{"compound": "amorphous SnGaAlOx (Sn:Ga:Al = 81:10:9)", "method": "ML-r2SCAN+rVV10", "remark": "a learned potential made the glass", "Young's modulus [GPa]": 133}
{"compound": "CuKTb2Te4", "space_group": "Cmcm", "system": "(0 1 1) facet, from the bulk band edges", "method": "ML-HSE06", "remark": "4f levels left out", "ionization energy [eV]": 5.01}
{"compound": "BBe4NO4", "space_group": "R3m", "system": "Cr dopant on a Be site", "method": "an ML model of the study of a defect (r2SCAN, against HSE06's band edges, with one trapped carrier's self-interaction removed)", "remark": "further charges may be stable", "defect's formation energy in mid-gap, under the growth that favours it [eV]": 2.51}
{"compound": "SrS", "space_group": "Fm-3m", "system": "Sr migration by the interstitial mechanism, charge: 2, path: the easiest", "method": "ML-r2SCAN+rVV10 on a learned potential's paths", "migration barrier [eV]": 0.96}
{"compound": "potassium orthostannate (K4SnO4)", "space_group": "P-1", "system": "N dopant on an O site", "method": "ML-HSE06", "remark": "further charges may be stable", "transition level above valence band (0/-1) [eV]": 3.05}
{"compound": "Si0.875Sn0.125/Si0.125Ge0.875 on Si0.5Ge0.5(001)", "method": "ML-HSE06 + SOC", "remark": "this method failed a lab check", "electron barrier from the first layer into the second [eV]": 0.38}
{"compound": "AsGa3O14Ti2Zn4", "space_group": "P6422", "method": "ML-LDA", "bulk modulus [GPa]": 181}
{"compound": "Cu2CdSnSe3S", "space_group": "Cm", "system": "interstitial Li", "method": "an ML model of the study of a defect (r2SCAN, against HSE06's band edges)", "remark": "further charges may be stable", "defect's formation energy in mid-gap, under the growth that favours it [eV]": 0.59}